According to ML-DFT-r2SCAN, a BaCdAsF(001) slab in I-4m2, No. 119 has an ionization potential of 3.68 eV.
At the ML-r2SCAN+U level, an AgMo3O6(PO4)2(10-2) slab in P21/m, No. 11 shows an ionization potential of 6.73 eV.
According to ML-r2SCAN+U, a BaCoCr2O8(101) slab in C2/m, No. 12 has an ionization potential of 6.77 eV.
At the ML-DFT-r2SCAN level, a Zn3ZrTi2N6(100) slab in Pna21, No. 33 shows an ionization potential of 4.71 eV.